Approximate values from a learned model for real and hypothetical materials (not first-principles results).

When YGa2Ag2 [Cm] is calculated with ML-r2SCAN, the ρ × λ (best axis) is 12.6 ×10⁻¹⁶ Ω m².